Neural-network predictions for possibly hypothetical materials (not simulated directly).

crystal; space group; functional; phonon free energy at 1000 K [meV atom⁻¹]
InI3; R-3; ML-r2SCAN+U+rVV10; -583
SrCa2As2; P-3m1; ML-r2SCAN+rVV10; -433